Rough figures, taken from calculations and perturbed at random.

Based on approximate HSE, the (3+/+) defect level above the top of the valence band for a vacancy of O next to interstitial H in monoclinic HfO2 (P21/c) (remark: the atom fills the vacancy) is estimated at about 2.0 eV.
Modelling a substitutional Se impurity paired with a substitutional Au impurity in diamond cubic Si (Fd-3m) with approximate r²SCAN, one finds that the (2+/+) defect level above the top of the valence band is -0.03 eV.
Based on approximate PBE0, the (+/−) defect level above the top of the valence band for a F dopant on an O site in hafnon (HfSiO4) (remark: the host may rearrange around F_O(-1)) is estimated at about 6.03 eV.
Density functional theory with approximate r²SCAN puts the (−/4−) defect level above the top of the valence band for Zr vacancy in monoclinic ZrO2 (P21/c) (remark: the host may rearrange around v_Zr(-1); v_Zr can rearrange into a lower defect) at about 0.99 eV.
In this work, the (3+/2+) defect level above the top of the valence band for a Sn dopant on a Si site paired with a C dopant on an O site in alpha-quartz SiO2 (remark: C_O–Sn_Si(+3) may not be converged; C_O–Sn_Si(+2) may not be converged; the host may rearrange around C_O–Sn_Si(+2)) at the approximate r²SCAN level is -0.85 eV.
The (−/2−) defect level above the top of the valence band obtained with approximate r²SCAN for an In vacancy defect in CuAu-I ordered InGaAs2 (an ordered alloy) (remark: v_In can rearrange into a lower defect) is 0.07 eV.
In approximate r²SCAN, the (+/−) defect level above the top of the valence band associated with interstitial O paired with the H interstitial in monoclinic ZrO2 is about 1.20 eV.
Estimated (0/−) defect level above the top of the valence band for an oxygen divacancy in α-Al2O3 (approximate HSE): about 7.53 eV.
Based on approximate r²SCAN, the (+/0) defect level above the top of the valence band for a Zn dopant on an Al site paired with a Ge dopant on an Al site in sapphire (Al2O3) is estimated at about 0.23 eV.
